Machine-learning estimates, not calculations

low quartz (SiO2), nearest-neighbour configuration of the N_O substitutional defect and an empty Si lattice site
functional: estimated HSE06
remark: shallow levels aren't counted
transition level below conduction band (0/-1): 4.01 eV

α-Al2O3, La on Al's site next to interstitial Cr
functional: estimated HSE06
remark: shallow levels aren't counted
+1/0 level below the conduction band minimum: 2.84 eV

zinc-blende SiGe (F-43m), Mg on the Si sublattice and the C_Si substitutional defect on neighbouring sites, an ordered alloy
functional: ML-predicted HSE06
remark: shallow levels aren't counted
distance of the -1/-2 level below the conduction band: 0.66 eV

monoclinic HfO2, complex of one In atom in place of a host Hf atom and B occupying one Hf site at nearest-neighbour separation
functional: estimated HSE06
remark: shallow levels aren't counted
energy of the 0/-2 transition below the conduction band bottom: 4.31 eV

zinc-blende GaAs (F-43m), vacant gallium site beside a Re_Ga substitution
functional: ML-predicted HSE06
remark: shallow levels aren't counted
-2/-3 thermodynamic level below the CBM: 0.04 eV

rhombohedral LaAlO3, Na at a site normally held by La directly beside the Y_La substitutional defect
functional: ML-HSE06
remark: shallow levels aren't counted
energy of the -1/-2 transition below the conduction band bottom: 4.76 eV

c-BN, Mo occupying one B site immediately neighbouring the Ba_B substitutional defect
functional: surrogate HSE06
remark: shallow levels aren't counted
-1/-2 transition level relative to the CBM (downward): 0.22 eV

3C-GaP, V_Ga vacancy paired with a vacant Ga site
functional: ML-estimated HSE06
remark: shallow levels aren't counted
transition level below conduction band (-3/-4): 0.68 eV

wurtzite AlN, Li at an interstitial site directly beside Li at a site normally held by Al
functional: ML-HSE06
remark: shallow levels aren't counted
0/-1 transition level relative to the CBM (downward): 4.42 eV

zincite (ZnO), Ge at a Zn site paired with interstitial Zn
functional: ML-predicted HSE06
remark: shallow levels aren't counted
E_C − ε(+2/+1): 0.29 eV

β-Ga2O3, 1NN complex of substitutional Mg on the Ga site with the Cu_i defect
functional: ML-predicted HSE06
remark: shallow levels aren't counted
+2/+1 transition level relative to the CBM (downward): 3.91 eV

C (Fd-3m), S atom occupying a C site next to Sc substituting for C
functional: surrogate HSE06
remark: shallow levels aren't counted
+1/0 thermodynamic level below the CBM: 1.34 eV